Estimates, from a fitted model

For each compound: ML-estimated band gap [electron volts]; ML-estimated highest Raman-active frequency [cm⁻¹]; ML-estimated volume per atom [Å³]; ML-estimated thermal conductivity κ [W/(m K)]
BiCu2VO6 1.9 890 12.71 1.7
Ca0.98Mg0.02Se 4.1 200 25.9 7.8
CaAl2FeF11 4.8 720 12.78 3.2
Bi1.9Sb0.1Te3 0.17 140 33.6 1.3
In0.04Ga0.96As 1.3 270 22.8 18
NaTl2Cl3O9 5.3 980 16.42 0.9
GaSb0.99P0.01 0.68 260 28.4 19
BiGdSSeO 0.58 440 22.1 1.3
Sr0.1Ca0.9O 6.5 440 14.22 9
Cs4GeSe4 2.5 270 39.3 0.50
BaNb2P1.3As0.7O11 3.4 1200 14.18 1.9
TlP2AlSe6 2.2 550 26.2 0.8
As0.46Sb1.54Se2.73S0.27 1.2 280 26.4 0.67
NiGeO3 [Pmma] 3.8 850 10.91 9
NaBe4NbO7 4.6 1000 9.19 3.1
SnVS3 0.67 390 20.0 1.7
Ca0.9Sr0.1CuO2 1.5 600 12.21 5.0
Hf2HgS4 [Cm] 1.6 370 23.6 2.1
AgGa0.15Te2In0.85 1.0 190 32.3 1.2
Cr4MnZnSe8 1.2 300 21.0 2.4
MoLi3HO4 3.5 1700 10.32 3.4
Nb2Tl4Te11 0.57 250 32.7 0.73
SnSrN2 1.8 600 14.64 7.5
TaCuNaO4 2.3 840 11.80 2.9
WSe0.21O1.79 1.1 720 11.76 12
Li0.4Cu1.6MgSnS4 1.7 430 20.5 2.0
CdLaKSe3 2.6 200 30.3 1.1
K1.6Cs0.4PtCl4 2.1 340 30.4 0.8
HgPrCsTe3 1.7 170 38.0 0.47
TlO2 1.9 630 13.23 6.0
Sr5(AuO3)3F 2.3 620 15.25 1.6
BrO 3.4 720 22.1 2.2